Machine-learning estimates, not calculations

- bcc W(100) grown on BaTe2(101): ML-predicted r2SCAN+rVV10 (remark: this method failed a lab check: work of separation) separation work 2.69 J/m2
- Y3Ge5(001) grown on RbDyO2(0001): ML-predicted r2SCAN+rVV10 (remark: this method failed a lab check: work of separation) separation work 0.35 J/m2
- Ru(0001)/Sr-terminated orthorhombic perovskite-type SrZrO3(101) stack: ML-predicted r2SCAN+rVV10 (remark: this method failed a lab check: a work of adhesion's change between two substrates) ideal work of separation (W_sep) 1.03 J/m2
- TiN(100) grown on Hf3AlN(001): ML-predicted r2SCAN+rVV10 separation work 1.93 J/m2